Machine-learning estimates, not calculations

Crystal, Method, Work of separation [J/m²]
I4/mcm CuAl2(211) on Pm-3m PrHg(100), ML-r2SCAN+rVV10, 2.52